# Surrogate-model predictions (not calculations)

We ran ML-r2SCAN on a-Au52N23H17C8 (1.921 g/cc) (remark: a learned potential made the glass) and found that its ε_s is 15.3.
When amorphous 50Al2O3-38.7Ga2O3-11.3SnO2 (mol%) is calculated with ML-r2SCAN (remark: a learned potential made the glass), the ε_s is 10.1.